Predictions of a model fitted to DFT for known or invented materials:

formula; symmetry; theory; estimated band-gap energy [eV]
CsRbTiAs2; Ibam; ML-hybrid DFT (HSE06); 0.9